Estimates, from a fitted model

For each compound: ML-estimated thermal conductivity [W/(m K)]; ML-estimated Debye temperature [K]; ML-estimated Young's modulus [GPa]
La0.9Pr0.1Fe4Sb12, 1.8 310 140
Zn0.76Mg0.24Se, 5.0 270 66
Sc0.52Al0.48N, 14 780 295
RbTe5Ag9, 0.20 140 32.2
Al0.64B0.36N, 23 1000 367
GeCrAl, 5.7 410 163
Na0.09Li0.01InCu0.88Te2, 2.0 180 43.9
Sc1.38Yb0.62Ge2O7, 4.4 500 172
FeBiB2O6, 5.0 460 151
Cd3Ba7Ge6H4O24, 1.5 310 82
Cc KSbI4O12, 1.1 220 42.3
LiEr0.1Y0.9F4, 4.7 420 91
Cu3NbS3.66Se0.34, 3.1 290 64
Zr0.84Y0.16Te1.962, 1.5 190 50.1
Yb2Co11.9Cr0.1P7, 3.5 450 238
Ta0.2462V0.7388Se2, 2.3 210 50.0